These calculated values have been blurred a little, so none is exact.

Q: What is the approximate r2SCAN+rVV10 with HSE06 band edges conduction offset (film less substrate) for PbSe (100) on top of tetragonal GeO₂ (100)? A: 0.72 eV.
For F-43m InP(110) on Pnma Sb2Se3(100), the conduction offset (film less substrate) at the approximate r2SCAN+rVV10 with HSE06 band edges level of theory is about 1.42 eV.
In the approximate r2SCAN+rVV10 with HSE06 band edges description of InAs (110) on top of LaCrO₃ (001), the conduction offset (film less substrate) is about -3.02 eV.
For a system consisting of Ba₂MgWO₆ (100) on top of t-ZrO₂ (001), the approximate r2SCAN+rVV10 with HSE06 band edges conduction offset (film less substrate) is about -0.79 eV.
